Machine-learning estimates, not calculations

ML-estimated hybrid DFT (HSE06) run on wurtzite BeO [P63mc], Sb on Be's site next to interstitial H finished: binding energy (positive if they attract) (Sb_Be(-3) + H_i(-1) → Sb_Be–H_i(-4)) = -0.42 eV
estimated hybrid DFT (HSE06) run on m-HfO2, defect pair of antisite Hf on the O sublattice and Lu incorporated on the Hf sublattice (Hf_O–Lu_Hf) (remark: shallow levels aren't counted) finished: transition level below conduction band (0/-1) = 1.54 eV